Machine-learning estimates, not calculations

## 4H-silicon carbide (P6_3mc), Na_Si–Pt_C center
estimated HSE06 results
remark: shallow levels aren't counted
ε(3+/2+) − E_v: 0.38 eV

## Cu2O (copper(I) oxide) (Pn-3m), Ag_Cu–Al_Cu center
ML-estimated HSE06 results
E_bind (positive = bound) for (Ag_Cu-Al_Cu)[2+] formed from Ag_Cu[0] + Al_Cu[2+]: 0.11 eV

## h-BN (P63/mmc), Br on N's site next to In on B's site
estimated HSE06 results
remark: shallow levels aren't counted
ε(-/2-) − E_v: 5.47 eV

## TiN (Fm-3m), H migration by the vacancy mechanism, rock-salt, on N's site, paired with a vacancy of N
ML-predicted r2SCAN results
migration barrier: 2.27 eV

## α-quartz silicon dioxide, Re_Si–N_i center
ML-estimated HSE06 results
E_bind (positive = bound) for p-type limit, E_F = E_v: -2.73 eV

## InGaZnO4 (IGZO) (P2/m), Al_In–Re_In center, an ordered alloy
estimated HSE06 results
remark: shallow levels aren't counted
ε(+/0) − E_v: 2.94 eV

## bulk 2H-molybdenum disulphide, vanadium diffusing interstitially, q=+1
ML-estimated r2SCAN results
migration barrier: 1.18 eV

## α-gallium(III) nitride, As_N–Cr_i center
ML-estimated HSE06 results
E_bind (positive = bound) for neutral defects: 0.4 eV

## diamond cubic silicon, Co_Si–O_i center
estimated HSE06 results
E_bind (positive = bound) for neutral defects: 0.36 eV

## alpha-aluminum oxide, complex formed by Y on the Al site and the vanadium interstitial
ML-HSE06 results
E_bind (positive = bound) for (Y_Al-vanadium_i)[-] formed from Y_Al[0] + vanadium_i[-]: 0.85 eV

## monoclinic HfO2 (P21/c), F on O's site next to interstitial Li
ML-HSE06 results
E_bind (positive = bound) for (F_O-Li_i)[2-] formed from F_O[-] + Li_i[-]: 0.57 eV

## ordered ferroelectric Hf0.5Zr0.5O2, Cu diffusing interstitially, q=+2
ML-predicted r2SCAN results
migration barrier: 1.72 eV

## Si2N2O (Cmc21), Mo on Si's site next to Na on Si's site
ML-estimated HSE06 results
E_bind (positive = bound) for n-type limit, E_F = E_c: -1.75 eV

## wurtzite ZnO (P63mc), Cu on Zn's site next to Ga on O's site
ML-HSE06 results
E_bind (positive = bound) for neutral defects: 1.46 eV

## wurtzite aluminum nitride (P6_3mc), Lu_Al–Zn_Al center
estimated HSE06 results
E_bind (positive = bound) for (Lu_Al-Zn_Al)[-] formed from Lu_Al[0] + Zn_Al[-]: 0.05 eV

## tungstenite (tungsten disulphide) (P6_3/mmc), P_W–Se_S center
ML-predicted HSE06 results
E_bind (positive = bound) for (P_W-Se_S)[-] formed from P_W[-] + Se_S[0]: 0 eV

## antiferrodistortive STO, Na_Sr–Sn_Sr center
ML-estimated HSE06 results
E_bind (positive = bound) for neutral defects: 2.11 eV

## CuAu-I ordered In0.5Ga0.5As (P-4m2), Be_Ga–Mo_In center, an ordered alloy
surrogate HSE06 results
E_bind (positive = bound) for p-type limit, E_F = E_v: 0.23 eV

## 2H-WSe2 (P63/mmc), Cl on Se's site next to interstitial C
surrogate HSE06 results
E_bind (positive = bound) for (Cl_Se-C_i)[+] formed from Cl_Se[+] + C_i[0]: 0.64 eV

## hexagonal lanthana, Cu diffusing interstitially, q=-1
ML-predicted r2SCAN results
migration barrier: 0.92 eV

## GaP (F-43m), Ta migration by the interstitial mechanism, zinc-blende, charge +3
estimated HSE06 results
migration barrier: 1.74 eV

## wurtzite beryllia, Mo diffusing interstitially, q=0
ML-r2SCAN results
migration barrier: 1.84 eV

## rock salt magnesia, F_O–V_Mg center
ML-predicted HSE06 results
remark: shallow levels aren't counted
E_c − ε(0/-): 5.82 eV

## cubic yttria (Ia-3), Fe_Y–Hf_Y center
ML-estimated HSE06 results
E_bind (positive = bound) for (Fe_Y-Hf_Y)[2-] formed from Fe_Y[2-] + Hf_Y[0]: 0.45 eV

## diamond-cubic carbon, As diffusing interstitially, q=+3
surrogate r2SCAN results
migration barrier: 4.01 eV

## alpha-quartz GeO2 (P3121), In on Ge's site next to Sb on Ge's site
ML-HSE06 results
E_bind (positive = bound) for neutral defects: 4.25 eV

## monoclinic zirconium dioxide, Ge_Zr–Zr_i center
estimated HSE06 results
remark: shallow levels aren't counted
E_c − ε(4+/2+): 2.6 eV

## cubic zinc(II) selenide, O_Se–N_i center
ML-HSE06 results
E_bind (positive = bound) for neutral defects: 0.68 eV

## zinc blende Si0.5Ge0.5, La_Si–Mn_i center, an ordered alloy
estimated HSE06 results
remark: shallow levels aren't counted
ε(2+/+) − E_v: 0.08 eV

## cubic indium(III) phosphide (F-43m), Y_In–V_P center
estimated HSE06 results
E_bind (positive = bound) for n-type limit, E_F = E_c: 0.31 eV

## beta-silicon nitride (P6_3/m), H_i–Li_i center
ML-HSE06 results
E_bind (positive = bound) for neutral defects: 3.85 eV

## orthorhombic yttrium trifluoride, As diffusing interstitially, q=-1
ML-HSE06 results
migration barrier: 0.7 eV